These calculated values have been blurred a little, so none is exact

compound & case & functional & remark & binding energy associated with S_O(0) + Ta_Hf(+1) → S_O–Ta_Hf(+1) [eV] \\
\hline
monoclinic HfO2 & S at a site normally held by O and substitutional Ta on the Hf site on neighbouring sites & approximate HSE06 & a level of S_O–Ta_Hf may be missing & 0.57 \\